Estimated by a model fitted to DFT

Calculations on the tetragonal ZrSiS (001)/β-ThCl4 (101) interface with ML-predicted r²SCAN+rVV10 (remark: this method failed a lab check: work of separation) yield a work per unit area to separate the interface into two free surfaces of 0.3 J m-2.
With ML-predicted r²SCAN+rVV10, we obtain for P6422 TaSi2(0001) on Pnma Pd3B(010) a work per unit area to separate the interface into two free surfaces of 3.7 J m-2.
With ML-predicted r²SCAN+rVV10, we obtain for the hexagonal MgB2 (10-11)/orthorhombic Rh2S3 (001) interface (remark: this method failed a lab check: work of separation) a work per unit area to separate the interface into two free surfaces of 2.2 J m-2.
Calculations on the TiN (001)–scheelite-structured PbWO4 (001) interface with ML-predicted r²SCAN+rVV10 (remark: this method failed a lab check: a work of adhesion's change between two substrates) yield a reversible work per unit area to separate the interface into two free surfaces of 1.2 J m-2.
With ML-predicted r²SCAN+rVV10, we obtain for Imm2 Cu2SnTe3(010) on Fd-3m TiW(100) [bcc (100)] a work per unit area to separate the interface into two free surfaces of 2.6 J m-2.
With ML-predicted r²SCAN+rVV10, we obtain for P-6m2 NbN(10-11) on I4/mmm Bi2O2Te(101) (remark: this method failed a lab check: work of separation) a work per unit area to separate the interface into two free surfaces of 2.6 J m-2.
Calculations on the trigonal SrMg2Bi2 (10-11)/orthorhombic CsCuO (010) interface with ML-predicted r²SCAN+rVV10 yield a work per unit area to separate the interface into two free surfaces of 0.5 J m-2.
Calculations on the L12 ScRh3 (100)/pyrite-type PdAs2 (100) interface with ML-predicted r²SCAN+rVV10 yield a work per unit area to separate the interface into two free surfaces of 3.4 J m-2.
Calculations on the Rh (111)–rock salt-structured TiC (001) interface with ML-predicted r²SCAN+rVV10 (remark: this method has passed no lab check, and failed one on pairs that react) yield a reversible work per unit area to separate the interface into two free surfaces of 3.6 J m-2.
With ML-predicted r²SCAN+rVV10, we obtain for the hexagonal TaSi2 (10-10)/hexagonal Tc (10-11) interface a work per unit area to separate the interface into two free surfaces of 4.9 J m-2.
With ML-predicted r²SCAN+rVV10, we obtain for the γ-Ni (111)/cubic SnTe (100) interface (remark: this method failed a lab check: work of separation) a work per unit area to separate the interface into two free surfaces of 2.1 J m-2.
Calculations on the tetragonal NbRu (110)/orthorhombic SrZrO3 (010) interface with ML-predicted r²SCAN+rVV10 (remark: this method failed a lab check: work of separation) yield a work per unit area to separate the interface into two free surfaces of 2.3 J m-2.
With ML-predicted r²SCAN+rVV10, we obtain for the tetragonal TiSb2 (110)/monoclinic MoO2 (010) interface a work per unit area to separate the interface into two free surfaces of 2.6 J m-2.
Calculations on the TiSi2 (001) [Fddd]/cubic BAs (110) interface with ML-predicted r²SCAN+rVV10 (remark: this method failed a lab check: work of separation) yield a work per unit area to separate the interface into two free surfaces of 2.1 J m-2.
With ML-predicted r²SCAN+rVV10, we obtain for the monoclinic SrBiO3 (010)/orthorhombic Rh2S3 (001) interface a work per unit area to separate the interface into two free surfaces of 1.6 J m-2.
With ML-predicted r²SCAN+rVV10, we obtain for Pnma PdGe(111) on P63/mmc WS2(0001) (remark: this method failed a lab check: work of separation) a work per unit area to separate the interface into two free surfaces of 0.7 J m-2.